1. GaAs/Sn0.03125Ge0.96875 heterojunction, strained to GaAs (001): ML-HSE06+SOC (remark: this method failed a lab check) conduction-band edge of Ge0.96875Sn0.03125 above that of GaAs 0.0 eV
2. ordered CdSn0.5Si0.5N2(041) surface (space group Pmn21): an ML model of the study of adsorption in HSE06 (starting from r²SCAN's structures) HSE06 adsorption energy of CO -1.1 eV
3. P-3m1 MgAl2C2(10-11)/P4/nmm LaSF(101), fit 2: ML-r²SCAN+rVV10 with HSE06 band edges valence-band edge of MgAl2C2 above that of LaSF 2.1 eV
4. Pr2ScTi3SbO13 (space group P-421c): ML-r²SCAN, quasi-harmonic to first order r²SCAN orientation-averaged coefficient of linear thermal expansion at 300 K 7 10⁻⁶/K
5. Au (space group Fm-3m), dilute W solute: ML-r2SCAN meta-GGA heat of solution with respect to the pure elemental solute 2.4 eV
6. Zr2ZnIn3 (space group I-4m2): ML-r²SCAN+rVV10 predicted band-gap energy 0.0 eV
7. MnTiF6(001) surface (space group P-1), from the bulk band edges: ML-HSE06 hybrid DFT ionization energy 8.3 eV
8. amorphous As43S42Se15: an ML model of a learned potential specific mass 3.4 g/cm^3